## Be$_{15}$CdSi$_{16}$As$_{32}$ in I$\bar{4}$, tetragonal
ML-r²SCAN results
shear modulus: 60 GPa

## Ti in Im-3m, (211) surface
ML-r²SCAN results
meta-GGA (r2SCAN) adsorption energy for *F: -2.97 eV

## LaTh in R$\bar{3}$m, rhombohedral, (0001) face
ML-r²SCAN results
meta-GGA (r2SCAN) adsorption energy for *H: -0.81 eV

## β-Ga$_{2}$O$_{3}$/β-AlGa$_{0.75}$In$_{0.25}$O$_{3}$ interface, ($\bar{2}$01) orientation, at the in-plane lattice constant of β-Al$_{0.75}$In$_{0.5}$Ga$_{0.75}$O$_{3}$
an ML model of a dielectric-dependent hybrid+SOC results
remark: this method failed a lab check
VBO (β-Ga$_{2}$O$_{3}$ relative to β-AlIn$_{0.25}$Ga$_{0.75}$O$_{3}$): 0.10 eV